Estimates, from a fitted model

ML-estimated bandgap [electron volts]:
Rb2P2S6: 2.88
BiSe0.8O0.2I: 1.13
Nb0.6Si0.4S2: 1.20
K0.04Zn0.96O [R-3m, rhombohedral]: 3.27
Tb3.6Nd0.4GaSbS9: 2.18
Ni3LiPS4 [P-43m, cubic]: 1.17
CsBiSe2O8: 3.49
Sc1.99Cd0.01Se3: 1.49
GeV4O8: 0.92
VEuNaS4: 1.08
Cs0.92Rb0.08AuI3: 1.07
SrSiHgS4: 3.23
In4SrSe7: 2.03
Li2Si6O13: 8.36
InAs0.87Sb0.13 [F-43m, cubic]: 0.28
Ge0.2Ba0.8S: 2.85